Throughout this document, values are a machine-learned model's estimates of what the named functional would produce, not calculations or measurements. Some random noise has been added.

The interface segregation energy (referenced to the dopant inside the semiconductor, negative if the best interface site attracts it) that surrogate r²SCAN assigns to an interstitial Ni atom at the buried interface of Mo3Ge (A15)-covered Si(110) (remark: an idealized interface) is about -1.9 eV.
Turning to the Ti_i defect at the junction of amorphous Al0.6Si0.4O1.7 and Si(100) (remark: an idealized interface; a learned potential made the glass), the surrogate r²SCAN segregation energy (best interface site versus semiconductor bulk, negative values favour pile-up) amounts to -0.1 eV.
Surrogate r²SCAN best-site segregation energy for Na at an interstitial site at an interface site in the Pt3In/Si(110) stack (remark: an idealized interface): -1.9 eV.
We consider the HfGe2 (C49)/Ge(100) interface with one Bi atom in place of a host Ge atom (remark: an idealized interface), for which the surrogate r²SCAN bulk-to-interface segregation energy is -1.5 eV.
Modelling a substitutional Sn atom at the Si(100) face beneath a layer of amorphous CaO (remark: an idealized interface; a learned potential made the glass) with surrogate r²SCAN, one finds that the segregation energy (negative when the best interface site is more stable than a site inside the semiconductor) is 0.2 eV.
Using surrogate r²SCAN, we find that the energy of segregation (dopant at the optimal interface site minus dopant in the semiconductor) for a substitutional Ga atom at the interface of Ti3Cu4 (relaxed from COD 1525233) on Si(100) (remark: an idealized interface) is -1.20 eV.
Method: surrogate r²SCAN; property: segregation energy per atom (most stable interface position minus a position inside the semiconductor); structure: the Sb_Ge substitutional defect at an interface site in the RhSi/Ge(100) stack (remark: an idealized interface); value: -1.16 eV.
